Estimates from a network trained on simulations for possibly hypothetical materials (not first-principles results).

TiNi₂Ir (Fddd, No. 70) / ML-r2SCAN meta-GGA / mean sound speed 3.4 km/s
Sc₂ZrRh₃ (Cmmm, No. 65) / ML-r2SCAN meta-GGA / resistivity times mean free path along best axis 9 ×10⁻¹⁶ Ω m²
Li₂Sm₃Si₂Rh₃S₁₄ (Cmmm, No. 65) / ML-r2SCAN meta-GGA / mean phonon frequency 250 cm-1
LaCu₂Ir₂ (I4/mmm, No. 139) / ML-r2SCAN meta-GGA / least unscreened plasma energy over polarisations 3.0 eV